Rough figures, taken from calculations and perturbed at random

approximate HSE06 run on h-BN, nearest-neighbour configuration of a vacancy on the B sublattice and an interstitial H atom (remark: v_B can rearrange into a lower defect) finished: energy released by the reaction v_B(-1) + H_i(-1) → v_B–H_i(-2) = 4.18 eV
approximate HSE06 run on polar orthorhombic HfO2, substitutional Mg on the Hf site next to Si on the Hf sublattice finished: -2/-3 level below the conduction band minimum = 0.8 eV